# Estimates from a network trained on simulations (not first-principles results)

Formula & Space group & System & Method & Defect's deepest level, from the nearer band edge [eV] \\
\hline
monoclinic niobia (Nb₂O₅) & C2/c & Moᵢ center & ML-r²SCAN, against HSE06's band edges & 1.15 \\
tetragonal ordered Mg₀.₅Zn₀.₅Se & P4̄m2 & Bi_Se center & ML-r²SCAN+rVV10, against HSE06's band edges & 1.26 \\
orthorhombic B₃As₂P & Imm2 & Hᵢ center & ML-r²SCAN, against HSE06's band edges & 0.73 \\
triclinic Ba₃Ga₂Te₄ & P1 & Va_Te center & ML-r²SCAN+rVV10, against HSE06's band edges & 0.69 \\
rhombohedral ScSb₃S₆ & R3̄m & Mgᵢ center & ML-r²SCAN+rVV10, against HSE06's band edges & 0.440 \\
MgGeAs2 & I-42d & Fe on Ge's site & ML-r²SCAN, against HSE06's band edges & 0.450 \\
hexagonal Ba₃Te₂O₉ & P6₃/mmc & Cs_Ba center & ML-r²SCAN, against HSE06's band edges & 0.95 \\
MgGeN2 & Pna21 & interstitial H & ML-r²SCAN, against HSE06's band edges & 0.77 \\
trigonal ZrSn₂O₆ & P3̄1m & Gaᵢ center & ML-r²SCAN, against HSE06's band edges & 0.97 \\
trigonal ordered AlAs₀.₅P₀.₅ & P3m1 & Hᵢ center & ML-r²SCAN, against HSE06's band edges & 0.92 \\
tetragonal MgCdSi₂As₄ & I4̄ & Reᵢ center & ML-r²SCAN+rVV10, against HSE06's band edges & 0.77 \\
monoclinic CdAsSe₂Br & C2/m & Ge_As center & ML-r²SCAN+rVV10, against HSE06's band edges & 0.58 \\